Estimated by a model fitted to DFT

When an Al_B substitution next to an extra, interstitial potassium atom in zinc-blende BAs is calculated with surrogate HSE06, the binding energy evaluated at the conduction band's bottom is 0.17 eV. We ran ML-predicted HSE06 on Ca on Si's site next to Nb on Si's site in orthorhombic Si2N2O and found that its binding energy for E_F pinned at mid-gap is 1.74 eV. When Si at a site normally held by Al next to an interstitial Cl atom in sapphire (Al2O3) is calculated with ML-estimated HSE06, the energy lowering upon pairing, Si_Al(+1) + Cl_i(-1) → Si_Al–Cl_i(0) is 0.82 eV. We ran estimated HSE06 on the B_Ge-Cl_i pair in diamond-cubic Ge and found that its neutral complex dissociation energy is 1.3 eV. We ran estimated HSE06 on a K_i interstitial beside interstitial Co in diamond cubic Si [Fd-3m] and found that its energy gain upon Co_i(0) + K_i(+1) → Co_i–K_i(+1) is 0.12 eV. We ran estimated HSE06 on a complex of substitutional Cu on the Ga sublattice and Ta replacing a Ga atom in zinc-blende GaAs and found that its binding energy (positive if they attract) (Fermi level at mid-gap) is 1.1 eV. We ran surrogate HSE06 on a defect pair of an interstitial vanadium atom and As incorporated on the O sublattice in monoclinic ZrO2 [P2_1/c, monoclinic] and found that its association energy (positive means attraction) for As_O[-] + vanadium_i[0] -> (As_O–vanadium_i)[-] is 0.61 eV. When Au on Ge's site next to a vacancy of Ge in zinc-blende SiGe (an ordered alloy) is calculated with surrogate HSE06, the binding energy in the neutral charge state is 0.91 eV. We ran estimated HSE06 on C at a site normally held by N as a nearest neighbour of Cl occupying one N site in bulk hexagonal BN and found that its pair binding energy for a Fermi level at the valence band's top is 0.14 eV. When the Be_Hf substitutional defect in the first coordination shell of Be occupying one Hf site in hafnon, HfSiO4 is calculated with ML-HSE06, the binding energy (positive if they attract) (Be_Hf(-1) + Be_Hf(0) → Be_Hf–Be_Hf(-1)) is 1.84 eV. We ran ML-HSE06 on the Mn_C-Ni_C complex in cubic diamond (C) and found that its binding energy evaluated at mid-gap is 3.98 eV. When Fe on In's site next to Ge on In's site in zinc-blende InP [F-43m] is calculated with ML-HSE06, the pair binding energy at total charge +1 is -0.02 eV. We ran estimated HSE06 on the Te_O-H_i pair in monoclinic HfO2 [P21/c] and found that its stabilization energy of the pair in Te_O(+2) + H_i(+1) → Te_O–H_i(+3) is 0.1 eV. When one Ba atom in place of a host Ga atom immediately neighbouring N at a site normally held by P in cubic GaP is calculated with ML-estimated HSE06, the binding energy, neutral complex from neutral partners is 0.99 eV. When the Ca_In-C_i pair in bixbyite In2O3 [Ia-3] is calculated with estimated HSE06, the binding energy at E_F = mid-gap is 2.59 eV. We ran ML-predicted HSE06 on an extra Na atom between lattice sites directly beside one Ga atom in place of a host Al atom in wurtzite AlN [P63mc] and found that its binding energy (positive if they attract) (Fermi level at the valence band's top) is 0.09 eV.